ML-r²SCAN gives an YZn contact on gallium antimonide (110) an interfacial energy σ of -0.84 J/m2.
ML-r²SCAN gives a LaPt2 contact on InAlP2 (110) an interfacial energy σ of 0.19 J/m2.
ML-r²SCAN gives a strontium contact on AlGaN2 (10-10) an interfacial energy σ of 0.31 J/m2.
ML-r²SCAN gives ScSn2 on AlGaSb2(001) an interfacial energy σ of 0.19 J/m2.
ML-r²SCAN predicts that a platinum digermanide contact on gallium phosphide (110) has an interfacial energy σ of 0.81 J/m2.
ML-r²SCAN predicts that a Ni2In contact on AlGaN2 (000-1) has an interfacial energy σ of 1.52 J/m2.
ML-r²SCAN predicts that a Ta5B6 contact on indium phosphide (100) has an interfacial energy σ of 1.34 J/m2.
ML-r²SCAN predicts that a cobalt aluminide contact on gallium arsenide (110) has an interfacial energy σ of 1.45 J/m2.